ML-DFT (r2SCAN) predicts that NbZn2Ga3 in Cmmm has a L* of 78.
ML-DFT (r2SCAN) gives Ca4In5Ni2MoIr2 in P-3c1 a L* of 80.
ML-DFT (r2SCAN) predicts that Y6NiRu in I4/mmm has a L* of 74.
ML-DFT (r2SCAN) predicts that SrCaPd4 in F-43m has a L* of 80.